Estimates, from a fitted model

# ML-estimated band gap [eV]; ML-estimated enthalpy of formation [eV per atom]; ML-estimated Debye temperature θ_D [kelvins]; ML-estimated highest phonon frequency [cm-1]
PtSi₀.₈Bi₁.₂ 0.21, -0.33, 201, 390
Mn3CoH6Se10 1.48, -0.38, 211, 1200
Li2 Ni1 Se8 Sn3 0.90, -0.62, 205, 310
Ga₁.₁Sb₀.₉Se₀.₀₁₅ 0.63, -0.19, 262, 240
Zr₀.₂Hf₀.₈S₂ 1.75, -1.8, 237, 340
Fe3 O12 V3 Y1 0.98, -2.4, 577, 780
Sn₀.₇₄Ca₀.₂₆Se 0.78, -0.9, 220, 170
CaSr2MoSe6 1.21, -1.4, 200, 310
Ag1 Al1 Dy4 O8 3.99, -3.4, 388, 750
Ba₃CoO₀.₈S₃.₂H 1.70, -1.8, 231, 1100
TmCrS4 1.27, -1.3, 312, 440
Cs2 La2 O10 Ti3 3.49, -3.3, 388, 870
GaSb₀.₀₁P₀.₉₉ 2.21, -0.51, 441, 370
Ge3 In3 K6 Li1 Se14 2.37, -0.9, 180, 330
Lu₀.₇Yb₀.₃VO₄ 3.61, -3.2, 413, 940
Li₀.₈K₁.₂Se 2.95, -1.4, 251, 330